| Compound | Symmetry | Case | Theory | Remark | Result |
|---|---|---|---|---|---|
| SrAu3Sb | Cmcm | - | ML-r²SCAN+rVV10 | - | incompressibility 78 GPa |
| Cs4BiSb3 | P2_1 | - | ML-DFT-r2SCAN | - | high-frequency dielectric constant ε∞ (r2SCAN) 6.95 |
| Fm-3m PtIn2(111) on Pbcn CaB2O4(001) | - | - | ML-r²SCAN+rVV10 with HSE06 band edges | this method failed a lab check | Schottky barrier height for electrons 2.99 eV |
| MgGa2SiAs4 | Pmn21 | at 300 K | ML-r²SCAN+rVV10 | - | isotopically pure lattice thermal conductivity 18.7 W/mK |